Surrogate-model predictions for possibly hypothetical materials (not calculations)

ML-DFT (r2SCAN) predicts that melt-quenched amorphous Si$_{0.52}$Y$_{0.48}$O$_{1.76}$ (remark: a learned potential made the glass) has a ΔE$_{f}$ of -3.35 eV/atom. ML-r2SCAN+rVV10 with HSE06 band edges predicts that the Ag(100)/ML α-In$_{2}$Se$_{3}$ (tetrahedral In down) contact (remark: this method failed a lab check) has an electron barrier height of 0.12 eV. ML-DFT (r2SCAN) predicts that largely disordered HfRu on amorphous ZrO2 (remark: a learned potential made the glass; this method failed a lab check) has an EWF of 3.71 eV. ML-r2SCAN with HSE06 band edges gives an iron vacancy in Cu$_{2}$ScFeO$_{4}$ [P-3m1] (in the growth that favours it most) (remark: further charges may be stable) a defect formation energy E^f for a mid-gap Fermi level of 2.21 eV. ML-r2SCAN+rVV10 predicts that SrCa2Zn2Si2 [R-3m] has a formation enthalpy of -0.44 eV/atom. ML-r2SCAN+rVV10 gives Ba$_{6}$AuAs$_{2}$P [P2$_{1}$/c] a modulus of rigidity of 10.6 GPa. ML-r2SCAN with HSE06 band edges gives the GaN(0001)–ErAu$_{2}$ interface (remark: this method failed a lab check; 4f levels left out) an electron barrier height of 0.97 eV. ML-DFT (r2SCAN) predicts that AgGeIn$_{2}$Cl$_{4}$ [P-1] has an ion-clamped dielectric constant of 6.06.